Estimated by a model fitted to DFT

estimated HSE06 run on monoclinic HfO2 in P21/c, S at a site normally held by O directly beside an extra Cr atom between lattice sites (remark: shallow levels aren't counted) finished: ε(-1/-2) measured down from the conduction band edge = 0.28 eV